Estimated by a model fitted to DFT

3C-SiC [No. 216], vacancy-assisted diffusion of substitutional Mn on C sites, singly negative by ML-r2SCAN meta-GGA → migration barrier 4.72 eV